# Estimates from a network trained on simulations for materials that may not exist

Ag5KO3 (P2/m) by ML-r2SCAN+rVV10 shifted to the HSE06 gap → Δn at 589 nm 0.21
KFe2PdBr8 (Cm) by ML-r2SCAN+U+rVV10 shifted to the HSE06 gap → Δn at 589 nm 0.5
Na3Se(SbSe2) (P1) by ML-r2SCAN shifted to the HSE06 gap → Δn at 589 nm 0.4
YAlSe3 (Cmc21) by ML-r2SCAN+rVV10 shifted to the HSE06 gap → Δn at 589 nm 0.15
Mg3NbO5 (C2/m) by ML-r2SCAN+U shifted to the HSE06 gap → Δn at 589 nm 0.5
TlMnHP3O10 (C2) by ML-r2SCAN+U shifted to the HSE06 gap → Δn at 589 nm 0.11
CuInGaO4 (P21/m) by ML-r2SCAN shifted to the HSE06 gap → Δn at 589 nm 0.15
Ca2CoSi3HgGeO12 (P1) by ML-r2SCAN+U shifted to the HSE06 gap → Δn at 589 nm 0.07
MgHfF6 (P-31c) by ML-r2SCAN shifted to the HSE06 gap → Δn at 589 nm 0.006
LiSrMoF6 (P-1) by ML-r2SCAN+U shifted to the HSE06 gap → Δn at 589 nm 0.015
Na2YbBN4 (P2/c) by ML-r2SCAN shifted to the HSE06 gap + spin-orbit coupling → Δn at 589 nm 0.8
K3Tl5I8 (R-3m) by ML-r2SCAN+rVV10 shifted to the HSE06 gap → Δn at 589 nm 0.009
SrYCuTe2S (Cmcm) by ML-r2SCAN shifted to the HSE06 gap → Δn at 589 nm 0.14
C6H8N6 (C2/c) by ML-r2SCAN+rVV10 shifted to the HSE06 gap → Δn at 589 nm 0.4
Zn4Cu3HgBi6B3Se20 (P-1) by ML-r2SCAN+rVV10 shifted to the HSE06 gap → Δn at 589 nm 0.5
Rb2HgTe (Cmcm) by ML-r2SCAN shifted to the HSE06 gap → Δn at 589 nm 0.9